Estimates from a network trained on simulations for possibly hypothetical materials (not calculations).

Calculations on Zr4Pt3 in P63/m with ML-r²SCAN yield a lowest plasma frequency of 2.0 eV.

With ML-r²SCAN, we obtain for Ir2TaIn in P4/mmm a lowest plasma frequency of 5.9 eV.

Calculations on Zr20Fe3IrPt8 in R3m with ML-r²SCAN yield a lowest plasma frequency of 1.5 eV.

Calculations on Sr4NiAg in I4mm with ML-r²SCAN yield a lowest plasma frequency of 2.5 eV.

With ML-r²SCAN, we obtain for TiRhAu in Imm2 a lowest plasma frequency of 3.1 eV.

Calculations on Y2MnPdTi in P4/mmm with ML-r²SCAN yield a lowest plasma frequency of 1.9 eV.

Calculations on MoRuNi4 in Cmmm with ML-r²SCAN yield a lowest plasma frequency of 3.7 eV.

With ML-r²SCAN, we obtain for SrPdGaSn2 in I-4m2 a lowest plasma frequency of 3.5 eV.

With ML-r²SCAN+rVV10, we obtain for Sn4TeSeS2 in P2/m a lowest plasma frequency of 0.8 eV.

Calculations on BaInAsP in Pmmm with ML-r²SCAN yield a lowest plasma frequency of 1.2 eV.

With ML-r²SCAN, we obtain for Zr5Sn2Te in I4/mcm a lowest plasma frequency of 2.1 eV.

With ML-r²SCAN, we obtain for CaLa2Mg in P4/mmm a lowest plasma frequency of 2.2 eV.

With ML-r²SCAN, we obtain for Zn6Ag2AuSe24 in C2/m a lowest plasma frequency of 0.7 eV.

Calculations on Hf3Zn2Al in P4/mmm with ML-r²SCAN yield a lowest plasma frequency of 2.7 eV.

With ML-r²SCAN, we obtain for SrPdSn in Pnma a lowest plasma frequency of 2.8 eV.

Calculations on La3Pd5 in Pbam with ML-r²SCAN yield a lowest plasma frequency of 2.1 eV.

With ML-r²SCAN, we obtain for LaCoNi2 in R3 a lowest plasma frequency of 1.7 eV.

Calculations on Pt2ZrFeCu2Al3 in Amm2 with ML-r²SCAN yield a lowest plasma frequency of 1.9 eV.

Calculations on Se3MgO in Pmmm with ML-r²SCAN+rVV10 yield a lowest plasma frequency of 0.8 eV.

Calculations on Y9Hf3Pd3PtAu2 in Cccm with ML-r²SCAN yield a lowest plasma frequency of 1.7 eV.

With ML-r²SCAN, we obtain for LaAu9Al3 in C2/m a lowest plasma frequency of 4.0 eV.

With ML-r²SCAN, we obtain for Rh3Sn2S2 in R-3m a lowest plasma frequency of 2.3 eV.

Calculations on Sn3In in P63/mmc with ML-r²SCAN yield a lowest plasma frequency of 8.1 eV.

Calculations on Ca3IrSc2 in Cmmm with ML-r²SCAN yield a lowest plasma frequency of 1.8 eV.

Calculations on Si6Ti2Ge in C2/m with ML-r²SCAN yield a lowest plasma frequency of 3.2 eV.

With ML-r²SCAN, we obtain for Au6Zn2In in C2/m a lowest plasma frequency of 6.7 eV.

With ML-r²SCAN, we obtain for Ba2PdAu6Sc in R-3m a lowest plasma frequency of 2.8 eV.

With ML-r²SCAN, we obtain for Fe5CoSiB2 in Immm a lowest plasma frequency of 3.4 eV.

With ML-r²SCAN, we obtain for Y6RuAg2 in P21/c a lowest plasma frequency of 1.4 eV.

Calculations on ScMn2 in Cmcm with ML-r²SCAN yield a lowest plasma frequency of 1.6 eV.

With ML-r²SCAN, we obtain for CaZnCu in Pnma a lowest plasma frequency of 4.1 eV.

With ML-r²SCAN, we obtain for Rh4NiAu in Pbcn a lowest plasma frequency of 4.0 eV.